Estimated by a model fitted to DFT

Calculations on Zr(0001) on YOF(0001) (rhombohedral oxyfluoride structure) with ML-estimated r²SCAN+rVV10 (remark: this method failed a lab check: a work of adhesion's change between two substrates) yield a W_sep of 0.8 J m-2.
With ML-estimated r²SCAN+rVV10, we obtain for SmRh(111) on top of cubic SrZrO3(110) (remark: this method failed a lab check: work of separation) a W_sep of 1.8 J m-2.
Calculations on Xe(111) on top of cubic HfO2(111) with ML-estimated r²SCAN+rVV10 yield a W_sep of 0.2 J m-2.
With ML-estimated r²SCAN+rVV10, we obtain for PtSe2(0001) on top of Sr2Ru3O10(100) a W_sep of 0.4 J m-2.
With ML-estimated r²SCAN+rVV10, we obtain for LuRh2(111) on top of Al(111) a W_sep of 4.3 J m-2.
With ML-estimated r²SCAN+rVV10, we obtain for I41md NbP(001) on Pnma Sr3GeO(010) (remark: this method failed a lab check: work of separation) a W_sep of 1.5 J m-2.
With ML-estimated r²SCAN+rVV10, we obtain for R-3m RbLuSe2(0001) on R-3m KNdS2(0001) a W_sep of 1.2 J m-2.
Calculations on P63/mmc CuAlO2(10-10) on P4/nmm WO3(001) with ML-estimated r²SCAN+rVV10 yield a W_sep of 0.5 J m-2.